Properties predicted by machine learning for real and hypothetical materials:

1. triclinic C6H3ClF5P (P-1): ML-r2SCAN+rVV10 shifted to the HSE06 gap optical absorption coefficient for vertical transitions at a wavelength of 589 nm 0.0 per μm
2. tetragonal Ba2CrSnO6 (I4/mmm): ML-r2SCAN+U shifted to the HSE06 gap optical absorption coefficient for vertical transitions at a wavelength of 589 nm 0.0 per μm
3. orthorhombic AlBr2Cl (Amm2): ML-r2SCAN+rVV10 shifted to the HSE06 gap optical absorption coefficient for vertical transitions at a wavelength of 589 nm 0.0 per μm
4. monoclinic Li2AcPoAt3 (P2_1): ML-r2SCAN shifted to the HSE06 gap with spin–orbit coupling optical absorption coefficient for vertical transitions at a wavelength of 589 nm 0.6 per μm
5. rhombohedral Ra2ZnB6O12 (R-3): ML-r2SCAN shifted to the HSE06 gap optical absorption coefficient for vertical transitions at a wavelength of 589 nm 0.0 per μm
6. SrCuW2O8 (P-1): ML-r2SCAN shifted to the HSE06 gap optical absorption coefficient for vertical transitions at a wavelength of 589 nm 0.0 per μm
7. CsAgMnO3 (Cmcm): ML-r2SCAN shifted to the HSE06 gap optical absorption coefficient for vertical transitions at a wavelength of 589 nm 0.0 per μm
8. CsAuF4 (Immm): ML-r2SCAN+rVV10 shifted to the HSE06 gap optical absorption coefficient for vertical transitions at a wavelength of 589 nm 0.0 per μm
9. trigonal NiRhYO6 (P-31c): ML-r2SCAN+U shifted to the HSE06 gap optical absorption coefficient for vertical transitions at a wavelength of 589 nm 30.7 per μm
10. KCaF3 (Pnma): ML-r2SCAN shifted to the HSE06 gap optical absorption coefficient for vertical transitions at a wavelength of 589 nm 0.0 per μm
11. monoclinic Al5BiP4 (Cc): ML-r2SCAN+rVV10 shifted to the HSE06 gap optical absorption coefficient for vertical transitions at a wavelength of 589 nm 0.3 per μm
12. orthorhombic Ba2AlNbN4 (Pmn2_1): ML-r2SCAN shifted to the HSE06 gap optical absorption coefficient for vertical transitions at a wavelength of 589 nm 0.0 per μm
13. monoclinic C10H10F2O2 (Cc): ML-r2SCAN+rVV10 shifted to the HSE06 gap optical absorption coefficient for vertical transitions at a wavelength of 589 nm 0.0 per μm
14. monoclinic Ca3(AsO4)2 (P2_1/c): ML-r2SCAN shifted to the HSE06 gap optical absorption coefficient for vertical transitions at a wavelength of 589 nm 0.0 per μm
15. trigonal RbSnErCl6 (P-31c): ML-r2SCAN+rVV10 shifted to the HSE06 gap optical absorption coefficient for vertical transitions at a wavelength of 589 nm 0.0 per μm
16. rhombohedral GdIn31O48 (R-3): ML-r2SCAN shifted to the HSE06 gap optical absorption coefficient for vertical transitions at a wavelength of 589 nm 0.0 per μm
17. triclinic Cs2CoCuPdF9 (P-1): ML-r2SCAN+U shifted to the HSE06 gap optical absorption coefficient for vertical transitions at a wavelength of 589 nm 0.0 per μm
18. hexagonal MoSe3 (P6_3cm): ML-r2SCAN shifted to the HSE06 gap optical absorption coefficient for vertical transitions at a wavelength of 589 nm 18.1 per μm
19. trigonal ScBi7Rh2Br4 (P3): ML-r2SCAN+rVV10 shifted to the HSE06 gap optical absorption coefficient for vertical transitions at a wavelength of 589 nm 26.4 per μm
20. SrCdW2O8 (I-4m2): ML-r2SCAN shifted to the HSE06 gap optical absorption coefficient for vertical transitions at a wavelength of 589 nm 0.0 per μm
21. tetragonal Sr3Ti2O7 (I4/mmm): ML-r2SCAN shifted to the HSE06 gap optical absorption coefficient for vertical transitions at a wavelength of 589 nm 0.0 per μm
22. monoclinic LaWO4Cl (P2_1/c): ML-r2SCAN shifted to the HSE06 gap optical absorption coefficient for vertical transitions at a wavelength of 589 nm 0.0 per μm
23. Ni2GeBi2S6 (C2/m): ML-r2SCAN shifted to the HSE06 gap optical absorption coefficient for vertical transitions at a wavelength of 589 nm 23.8 per μm
24. monoclinic K2ZnCr2O8·2H2O (C2/c): ML-r2SCAN shifted to the HSE06 gap optical absorption coefficient for vertical transitions at a wavelength of 589 nm 0.0 per μm
25. cubic Ca6Pb2NSb (Fm-3m): ML-r2SCAN shifted to the HSE06 gap optical absorption coefficient for vertical transitions at a wavelength of 589 nm 35.8 per μm
26. Tl2Mn3Br2Cl6 (Pc): ML-r2SCAN+U+rVV10 shifted to the HSE06 gap optical absorption coefficient for vertical transitions at a wavelength of 589 nm 0.0 per μm
27. Fe8O9(OH)6 (I213): ML-r2SCAN+U shifted to the HSE06 gap optical absorption coefficient for vertical transitions at a wavelength of 589 nm 0.0 per μm
28. rhombohedral CsNa2BiCl6 (R-3): ML-r2SCAN+rVV10 shifted to the HSE06 gap optical absorption coefficient for vertical transitions at a wavelength of 589 nm 0.0 per μm
29. monoclinic Rb2CdPuS4 (P2/m): ML-r2SCAN shifted to the HSE06 gap optical absorption coefficient for vertical transitions at a wavelength of 589 nm 4.0 per μm
30. tetragonal NaYZn2F8 (I422): ML-r2SCAN shifted to the HSE06 gap optical absorption coefficient for vertical transitions at a wavelength of 589 nm 0.0 per μm
31. orthorhombic MgSO3 (Pnma): ML-r2SCAN+U shifted to the HSE06 gap optical absorption coefficient for vertical transitions at a wavelength of 589 nm 0.0 per μm
32. tetragonal Ba5Gd8Co4O21 (I4/m): ML-r2SCAN+U shifted to the HSE06 gap optical absorption coefficient for vertical transitions at a wavelength of 589 nm 0.0 per μm